Machine-learning estimates, not calculations

As on O's site next to interstitial Cu in monoclinic HfO2 (P21/c) was studied in ML-estimated HSE06 (remark: shallow levels aren't counted), where its transition level above valence band (+5/+4) equals 1.49 eV.
Within ML-predicted r2SCAN, Fe in interstitial configuration in the +2 charge state in Ge (Fd-3m) (diamond-cubic) is found to have a migration barrier of 0.49 eV.
Within ML-estimated r2SCAN, N hopping via vacancies in ZrO2 (P42/nmc) (tetragonal, on O's site, paired with a vacancy of O, charge +1) is found to have a migration energy of 1.13 eV.
Within ML-estimated HSE06, a complex of one P atom in place of a host Mg atom and Ni at a site normally held by Mg at nearest-neighbour separation in periclase (MgO) is found to have a binding energy associated with Ni_Mg(0) + P_Mg(-1) → Ni_Mg–P_Mg(-1) of 1.17 eV.
The Lu_Al-Cr_i pair in wurtzite AlN was studied in ML-predicted HSE06, where its complex binding energy for total charge 0 equals 0.53 eV.
Se substituting for O in the first coordination shell of the Mo_Y substitutional defect in cubic Y2O3 (Ia-3) was studied in ML-predicted HSE06, where its energy released by the reaction Mo_Y(+1) + Se_O(0) → Mo_Y–Se_O(+1) equals 0.87 eV.
As on the Ga site paired with Fe at a Ga site in β-Ga2O3 was studied in ML-HSE06, where its fixed-charge binding energy for As_Ga(+2) + Fe_Ga(+1) → As_Ga–Fe_Ga(+3) equals -0.51 eV.
Within ML-predicted HSE06, an extra Li atom between lattice sites paired with In on the B sublattice at nearest-neighbour distance in cubic BN (remark: shallow levels aren't counted) is found to have a +1/-1 level relative to the VBM of 5.01 eV.
Within ML-predicted HSE06, Ge migration by the interstitial mechanism in InP (F-43m) (zinc-blende, charge 0) is found to have a kinetic barrier to long-range diffusion of 0.85 eV.
Within ML-predicted HSE06, silicon substituting for oxygen paired with yttrium on the tin site in cassiterite (SnO2) (remark: shallow levels aren't counted) is found to have a transition level above valence band (+3/+1) of 2.03 eV.
Within ML-HSE06, one Te atom in place of a host N atom and a single Be interstitial on neighbouring sites in orthorhombic Si2N2O (remark: shallow levels aren't counted) is found to have a +1/-1 charge-state transition energy above the VBM of 5.07 eV.
A complex of an extra, interstitial Fe atom and an extra, interstitial Si atom in silicon was studied in ML-predicted HSE06, where its binding energy for Fe_i(+1) + Si_i(+1) → Fe_i–Si_i(+2) equals 0.79 eV.